Crystal; Symmetry; Functional; Lowest Drude plasma frequency [eV]
BaRh6As4; P-6m2; ML-r²SCAN; 2.90
Ni5PdSb2; Immm; ML-r²SCAN; 3.27
PuSc2; P63/mmc; ML-r²SCAN; 1.19
Pr5Os2Pd; I4/mcm; ML-r²SCAN; 2.20
In3Cr4Nb4Si; Amm2; ML-r²SCAN; 1.27
Nb4MnRh5; P4/mmm; ML-r²SCAN; 4.10
RhNi2Cs2S4; P4mm; ML-r2SCAN+rVV10; 0.07
Pd2Ru2La3Ge4; Immm; ML-r²SCAN; 2.09